ML-r²SCAN predicts that V$_{2}$CH (R$\bar{3}$m) has a shear modulus of 144 GPa.
ML-HSE06 predicts that CaLi$_{2}$O$_{4}$(110) (I4$_{1}$/a) (from the bulk band edges) has an ionization energy of 5.80 eV.